Estimates, from a fitted model

For each compound: ML-estimated bulk modulus [GPa]; ML-estimated Debye temperature [K]; ML-estimated enthalpy of formation [eV/atom]; ML-estimated volume per atom [Å³/atom]
B$_{0.28}$Ge$_{0.72}$N$_{0.67}$ is 67 450 -0.28 14.59
Na(RuSb$_{3}$)$_{4}$ is 100 260 -0.24 23.2
Ti$_{3}$Si is 130 436 -0.52 15.87
erbium oxyfluoride (ErOF) is 150 402 -4.2 12.77
Ca2Zr0.95Sn0.05SiO6 is 160 645 -3.5 11.68
GdNiPO5 is 130 492 -2.8 11.33
TbAl$_{9}$Co$_{2}$ is 100 489 -0.42 16.49
Nb$_{2}$In$_{0.9}$Sn$_{0.1}$C is 170 409 -0.47 15.68
Cr$_{3}$Co is 200 530 0.04 11.76
SbSnI is 27 152 -0.27 34.5
Ta$_{3}$NiS$_{6}$ is 100 303 -1.1 17.23
SmI [Fm-3m] is 33 162 -1.3 33.4
NbN$_{0.85}$O$_{0.15}$ is 270 444 -1.2 11.35
SrMgH4 is 44 473 -0.45 12.16
YPd3Si is 130 273 -0.9 16.57
BaZr$_{0.76}$Y$_{0.24}$O$_{2.925}$ is 140 493 -3.6 15.20
ScTi$_{2}$ is 80 364 -0.07 19.78
Fe$_{2}$Ag$_{4}$O$_{5}$ [C2/c] is 110 270 -0.9 13.16
TbCr$_{2}$P$_{5}$ is 120 474 -0.70 15.60
Ir$_{0.84}$Re$_{0.16}$ [P6$_{3}$/mmc] is 360 423 -0.11 14.13
Sr$_{8}$Te$_{2}$C$_{3}$O$_{18}$ is 67 335 -2.5 14.89
TiO$_{4}$ is 35 403 -1.9 12.72
C$_{2}$GaNb$_{3}$ is 220 540 -0.64 13.20
Ni2NdSb2 is 100 267 -0.72 19.21
Rb$_{2}$Ce(AsO$_{4}$)$_{2}$ is 44 291 -2.3 17.31
FeGe$_{0.1}$As$_{1.9}$ is 120 464 -0.26 15.48
CrSeBr is 19 213 -0.9 23.5
BaCoGe$_{3}$ is 71 299 -0.44 20.2
Ge$_{3}$As$_{2}$ is 50 298 -0.05 21.4
Ag$_{3}$H$_{2}$Cl$_{5}$ is 23 145 -0.62 19.89
As$_{4}$Fe$_{5}$ is 100 361 -0.21 13.90
Ce0.08Gd0.92 is 36 168 -0.09 33.3